Machine-learning estimates, not calculations

α-quartz silica, Cd–As defect pair (Cd<sub>Si</sub>–As<sub>Si</sub>); ML-estimated HSE06; E<sub>b</sub> for neutral pair from neutral constituents (positive = bound): 4.3 eV
wurtzite zinc oxide, Mn–In defect pair (Mn<sub>i</sub>–In<sub>Zn</sub>); estimated HSE06; E<sub>b</sub> for In<sub>Zn</sub><sup>+</sup> + Mn<sub>i</sub><sup>0</sup> -> (In<sub>Zn</sub>–Mn<sub>i</sub>)<sup>+</sup> (positive = bound): 0.07 eV
4H-silicon carbide, vacancy–P defect pair (V<sub>C</sub>–P<sub>Si</sub>); ML-estimated HSE06; E<sub>b</sub> for P<sub>Si</sub><sup>+</sup> + V<sub>C</sub><sup>+</sup> -> (P<sub>Si</sub>–V<sub>C</sub>)<sup>2+</sup> (positive = bound): 0.36 eV
2H-WS2 (P63/mmc), Ca on W's site next to N on S's site; ML-predicted HSE06; E<sub>b</sub> for Fermi energy at mid-gap (positive = bound): -0.05 eV
diamond-cubic germanium, Zn–Zn defect pair (Zn<sub>Ge</sub>–Zn<sub>Ge</sub>); surrogate HSE06; E<sub>b</sub> for Fermi energy at the conduction band edge (positive = bound): -1.45 eV
silicon-I, interstitial vanadium atom complexed with a Se substitutional; ML-predicted HSE06; E<sub>b</sub> for neutral pair from neutral constituents (positive = bound): 1.23 eV
monoclinic HfO2 (P21/c), interstitial F next to interstitial N; surrogate HSE06; E<sub>b</sub> for F<sub>i</sub><sup>-</sup> + N<sub>i</sub><sup>3-</sup> -> (F<sub>i</sub>–N<sub>i</sub>)<sup>4-</sup> (positive = bound): -0.1 eV
h-BN (P63/mmc), Be on B's site next to In on B's site; ML-predicted HSE06; E<sub>b</sub> for Be<sub>B</sub><sup>-</sup> + In<sub>B</sub><sup>0</sup> -> (Be<sub>B</sub>–In<sub>B</sub>)<sup>-</sup> (positive = bound): 0.07 eV
beta-silicon nitride, Mn–C defect pair (Mn<sub>Si</sub>–C<sub>Si</sub>); ML-HSE06; E<sub>b</sub> for C<sub>Si</sub><sup>0</sup> + Mn<sub>Si</sub><sup>+</sup> -> (C<sub>Si</sub>–Mn<sub>Si</sub>)<sup>+</sup> (positive = bound): 0.68 eV
wurtzite gallium nitride, Mo–Mn defect pair (Mo<sub>Ga</sub>–Mn<sub>Ga</sub>); ML-estimated HSE06; E<sub>b</sub> for Mn<sub>Ga</sub><sup>0</sup> + Mo<sub>Ga</sub><sup>3+</sup> -> (Mn<sub>Ga</sub>–Mo<sub>Ga</sub>)<sup>3+</sup> (positive = bound): 0.22 eV
ZnTe (F-43m), Ag on Zn's site next to a vacancy of Zn; ML-predicted HSE06; E<sub>b</sub> for Ag<sub>Zn</sub><sup>-</sup> + V<sub>Zn</sub><sup>-</sup> -> (Ag<sub>Zn</sub>–V<sub>Zn</sub>)<sup>2-</sup> (positive = bound): 0.03 eV
cubic BAs (F-43m), vacancy of B next to interstitial Fe; ML-HSE06; E<sub>b</sub> for neutral pair from neutral constituents (positive = bound): 2.85 eV
HZO (HfZrO<sub>4</sub>) (#7), O–Zn defect pair (O<sub>i</sub>–Zn<sub>Hf</sub>), an ordered alloy; ML-predicted HSE06; E<sub>b</sub> for Zn<sub>Hf</sub><sup>0</sup> + O<sub>i</sub><sup>0</sup> -> (Zn<sub>Hf</sub>–O<sub>i</sub>)<sup>0</sup> (positive = bound): 1.48 eV
tetragonal SrTiO3 (I4/mcm), Mo on Sr's site next to N on O's site; ML-estimated HSE06; E<sub>b</sub> for Mo<sub>Sr</sub><sup>2+</sup> + N<sub>O</sub><sup>-</sup> -> (Mo<sub>Sr</sub>–N<sub>O</sub>)<sup>+</sup> (positive = bound): 0.53 eV
cassiterite (tin dioxide), Si–Br defect pair (Si<sub>Sn</sub>–Br<sub>O</sub>); ML-estimated HSE06; E<sub>b</sub> for neutral pair from neutral constituents (positive = bound): 0.61 eV
α-Al2O3 (R-3c), P on Al's site next to Zn on Al's site; ML-estimated HSE06; E<sub>b</sub> for P<sub>Al</sub><sup>2-</sup> + Zn<sub>Al</sub><sup>-</sup> -> (P<sub>Al</sub>–Zn<sub>Al</sub>)<sup>3-</sup> (positive = bound): -0.41 eV
2H-tungsten diselenide, Ti–Mn defect pair (Ti<sub>W</sub>–Mn<sub>W</sub>); ML-HSE06; E<sub>b</sub> for Mn<sub>W</sub><sup>0</sup> + Ti<sub>W</sub><sup>2-</sup> -> (Mn<sub>W</sub>–Ti<sub>W</sub>)<sup>2-</sup> (positive = bound): -0.06 eV
sinoite (disilicon dinitride oxide), H–Cu defect pair (H<sub>i</sub>–Cu<sub>i</sub>); ML-predicted HSE06; E<sub>b</sub> for Fermi energy at the conduction band edge (positive = bound): -0.23 eV
IGZO (InGaZnO<sub>4</sub>) (#10), N–Fe defect pair (N<sub>i</sub>–Fe<sub>Ga</sub>), an ordered alloy; ML-predicted HSE06; E<sub>b</sub> for Fe<sub>Ga</sub><sup>0</sup> + N<sub>i</sub><sup>+</sup> -> (Fe<sub>Ga</sub>–N<sub>i</sub>)<sup>+</sup> (positive = bound): 0.29 eV
cubic Y2O3 (Ia-3), Ag on Y's site next to Sc on Y's site; surrogate HSE06; E<sub>b</sub> for Fermi energy at the conduction band edge (positive = bound): -0.09 eV
zinc-blende AlAs (F-43m), O on As's site next to Sn on Al's site; surrogate HSE06; E<sub>b</sub> for O<sub>As</sub><sup>0</sup> + Sn<sub>Al</sub><sup>+</sup> -> (O<sub>As</sub>–Sn<sub>Al</sub>)<sup>+</sup> (positive = bound): 0.5 eV
zinc-blende ZnSe (F-43m), interstitial Fe next to interstitial Na; ML-HSE06; E<sub>b</sub> for neutral pair from neutral constituents (positive = bound): 0.15 eV
zinc blende indium phosphide, Sr–In defect pair (Sr<sub>In</sub>–In<sub>P</sub>); surrogate HSE06; E<sub>b</sub> for Fermi energy at the valence band edge (positive = bound): 1.11 eV
cubic gallium arsenide, Sc–S defect pair (Sc<sub>Ga</sub>–S<sub>As</sub>); ML-predicted HSE06; E<sub>b</sub> for neutral pair from neutral constituents (positive = bound): 0.28 eV